Estimated by a model fitted to DFT

Within ML-DFT-HSE06, the Be_Zr–Cᵢ center in m-zirconium dioxide (remark: shallow levels aren't counted) is found to have a transition level above valence band (-2/-4) of 4.42 eV.

The As_O–Hf_La center in rhombohedral LAO was studied in ML-DFT-HSE06, where its binding energy (positive if they attract) (between neutral defects) equals 3.17 eV.

The N_O–S_O center in wurtzite zinc(II) oxide was studied in estimated DFT-HSE06, where its binding energy (positive if they attract) (between neutral defects) equals 0.19 eV.

The Coᵢ–Oᵢ center in monoclinic hafnia in P2₁/c was studied in ML-estimated DFT-HSE06 (remark: shallow levels aren't counted), where its transition level above valence band (+3/+2) equals 1.38 eV.

Within ML-predicted DFT-HSE06, the As_N–V_N center in beta-silicon nitride (remark: shallow levels aren't counted) is found to have a transition level above valence band (-2/-3) of 5.28 eV.

Within surrogate DFT-HSE06, the As_Si–Pd_Si center in diamond cubic silicon in Fd3̄m is found to have a binding energy (positive if they attract) (As_Si(+1) + Pd_Si(0) → As_Si–Pd_Si(+1)) of 0.46 eV.

The Ta_B–Liᵢ center in zinc-blende boron nitride was studied in estimated DFT-HSE06, where its binding energy (positive if they attract) (Fermi level at mid-gap) equals -0.47 eV.

The As_O–Hfᵢ center in HZO in Pc (modeled as an ordered alloy) was studied in surrogate DFT-HSE06 (remark: shallow levels aren't counted), where its transition level above valence band (+3/+1) equals 3.97 eV.

Within ML-DFT-HSE06, the Mg_Zn–N_S center in sphalerite (zinc sulphide) (remark: shallow levels aren't counted) is found to have a transition level above valence band (0/-1) of 0.34 eV.

Within estimated DFT-HSE06, the Ge_Ga–Mn_Ga center in wurtzite gallium(III) nitride in P6₃mc is found to have a binding energy (positive if they attract) (between neutral defects) of 2.12 eV.

The Mg_Si–Naᵢ center in 4H-silicon carbide was studied in estimated DFT-HSE06, where its binding energy (positive if they attract) (between neutral defects) equals 3.38 eV.

Interstitial tungsten diffusion in corundum aluminum oxide in R3̄c (q = +6) was studied in estimated DFT-r2SCAN, where its migration barrier equals 4.97 eV.